Estimated by a model fitted to DFT

Formula & Case & Functional & Binding energy (positive if they attract) (between neutral defects) [eV] \\
\hline
polar orthorhombic HfO2 & vacant O site beside As at an O site & estimated HSE06 & 2.58 \\